Rough figures, taken from calculations and perturbed at random

We ran approximate HSE06 on a complex of Ba at a Hf site and a W_Hf substitution in monoclinic HfO2 and found that its ε(+1/0) above the valence band maximum is 1.29 eV.